Students should remember that chromium iron selenide (CrFeSe) has an ML-estimated thermal conductivity of 0.041 W/(cm K).